Neural-network predictions (not simulated directly)

We ran ML-r2SCAN+rVV10 with HSE06 band edges on ML ZrS₃ contacted by TiN(100) (remark: this method failed a lab check) and found that its electron barrier is 0.15 eV.